Estimated by a model fitted to DFT

Crystal; Functional; Remark; W_sep [J m-2]
cubic SrTl(110) on tetragonal PbTiO3(210); surrogate r²SCAN+rVV10; this method failed a lab check: work of separation; 1.67